Task: estimate the ML-r2SCAN+rVV10 with HSE06 band edges result for Ag (111) deposited on MgTiO$_3$ (0001).
Answer: Schottky barrier height for electrons 2.42 eV

Task: estimate the ML-r2SCAN+rVV10 with HSE06 band edges result for Pd (001) deposited on LaOCl (001).
Answer: Schottky barrier height for electrons 2.13 eV

Q: What does ML-r2SCAN+rVV10 with HSE06 band edges give for Fe (110) deposited on Y$_2$Si$_2$O$_7$ (110)?
A: The Schottky barrier height for electrons is 2.20 eV.

Task: estimate the ML-r2SCAN+rVV10 with HSE06 band edges result for Cr (110) deposited on YF$_3$ (010).
Answer: Schottky barrier height for electrons 3.38 eV